Estimated by a model fitted to DFT

With ML-DFT (r2SCAN), we obtain for the selenium–vacancy pair moving on the nitrogen sublattice in orthorhombic disilicon dinitride oxide (q=+2) a migration barrier of 4.44 eV.
Calculations on the In_Zr–Ga_Hf center in HZO (space group Pc) (ordered arrangement of the alloy atoms) with estimated hybrid DFT (HSE06) (remark: shallow levels aren't counted) yield a (0/+) level relative to the valence band maximum of 0.55 eV.
Calculations on the arsenic–vacancy pair moving on the silicon sublattice in silicon (q=+1) with ML-DFT (r2SCAN) yield a migration barrier of 1.07 eV.
With ML-estimated hybrid DFT (HSE06), we obtain for the Niᵢ–P_C center in 4H-silicon carbide (remark: shallow levels aren't counted) a (0/+) level relative to the valence band maximum of 2.46 eV.